Note: every value here is a machine-learned estimate of the named method's result; none was calculated or measured. Some random noise has been added.

As for the Rh(001)/spinel-type ZnGa2O4(001) junction incorporating 13.0 atoms/nm² of H (remark: not checked against measurements), the relaxed work of separation with ML-r2SCAN comes out at 0.55 J/m².
With ML-r2SCAN, the relaxed work of separation for Al(001) bonded to MgB2(10-11) (aluminium diboride structure) with N at 0.50 monolayer coverage in between (remark: not checked against measurements) is 2.0 J/m².
The ML-r2SCAN+rVV10 relaxed separation work (lower of the values for leaving the impurity on the film or on the substrate) for the interface between Cu(111) and rock salt-type CaO(001) containing B at 7.5 atoms per nm² (remark: this method failed a lab check: a work of adhesion's change between two substrates) is 2.1 J/m².
The entry for a film of Au(001) on rutile-type IrO2(100) with 10.6 Cl atoms per square nanometre at the interface (remark: not checked against measurements) records the ML-r2SCAN interfacial work of separation (both surfaces relaxed, impurity retained by the one that binds it more strongly) as 1.0 J/m².
According to ML-r2SCAN, the work of adhesion (energy per area to part the interface into relaxed surfaces, leaving the impurity where the energy is lower) for a layer of Ta(110) on a substrate of HfC(001) (rock salt structure) with 4.7e14 P atoms per square centimetre sandwiched between them (remark: not checked against measurements) equals 1.9 J/m2.
Estimated relaxed work of adhesion for tetragonal zirconia-type HfO2(101) coated with Re(0001), with 6.7e14 atoms/cm² of F at the boundary (remark: this method failed a lab check: a work of adhesion's change between two substrates) (ML-r2SCAN+rVV10): 1.5 J/m².
In the ML-r2SCAN+rVV10 description of Hf-ended SrHfO3(101) (orthorhombic perovskite structure) covered first with N at 6.0 atoms per nm² and then with TiAl(101) (remark: this method failed a lab check: a work of adhesion's change between two substrates), the relaxed work of separation (impurity left on the energetically preferred surface) is 1.6 J/m².
With the ML-r2SCAN functional, the relaxed film-substrate work of separation for a layer of Cu(001) on a substrate of TiSi-ended Mn5Si3-type Ti5Si3(0001) with Mg at an areal density of 9.4 nm^-2 sandwiched between them (remark: not checked against measurements) works out to about 1.8 J/m².
We report the ML-r2SCAN relaxed separation energy per unit area for an interface holding 6.1 S atoms per square nanometre between Co(0001) and Sn-ended SrSnO3(010) (orthorhombic perovskite structure) (remark: not checked against measurements) as 0.2 J/m².
The interfacial work of separation obtained with ML-r2SCAN for an overlayer of Pd(111) on tungsten carbide-type MoC(10-10) with 1.2e15 Al atoms per square centimetre at the buried interface (remark: not checked against measurements) is 4.0 J/m2.
Q: What is the ML-r2SCAN separation energy per unit area (after relaxation, impurity kept on the side that minimizes the energy) for W(110) on andalusite-type Al2SiO5(001) with 8.2e14 O atoms per square centimetre trapped beneath the film (remark: not checked against measurements)? A: 0.5 J/m².
In this work, the work of separation (relaxed, with the impurity staying on whichever surface gives the lower energy) for the Cu(111)/MoSi-ended A15-type Mo3Si(001) stack with 7.4 atoms/nm² of P between the layers (remark: not checked against measurements) at the ML-r2SCAN level is 1.6 J/m2.
